Approximate values from a learned model for real and hypothetical materials (not calculations)

compound & functional & remark & work of separation [J/m²] \\
\hline
Pnma MoO$_3$(100)/Fm$\bar{3}$m K$_2$Te(110) stack & ML-r2SCAN+rVV10 & this method failed a lab check & 0.52 \\
P$\bar{4}$m2 CdZnTe$_2$(001) [zincblende (100)]/F$\bar{4}$3m GaAs(110) stack & ML-r2SCAN+rVV10 & this method failed a lab check & 0.41 \\
Fdd2 Y3Ge5(010) on Fm-3m Rh(111) & ML-r2SCAN+rVV10 & this method failed a lab check & 3.47 \\
Pnma Pt$_2$Ge$_3$(100)/Pnma PtSi(101) stack & ML-r2SCAN+rVV10 & this method failed a lab check & 2.73 \\
P4/mmm TaRu(101) on P63/mmc MoSe2(0001) & ML-r2SCAN+rVV10 & this method failed a lab check & 1.34 \\
Pnma YAlO$_3$(001)/I$\bar{4}$2d AgAlTe$_2$(101) stack & ML-r2SCAN+rVV10 & this method failed a lab check & 0.93 \\
Pnnm CaBr$_2$(110)/I4/mmm Sr$_2$TiO$_4$(001) stack & ML-r2SCAN+rVV10 & this method failed a lab check & 0.29 \\
Fm$\bar{3}$m LaMg$_3$(110)/Pnnm Bi$_2$O$_2$S(021) stack & ML-r2SCAN+rVV10 & this method failed a lab check & 2.01 \\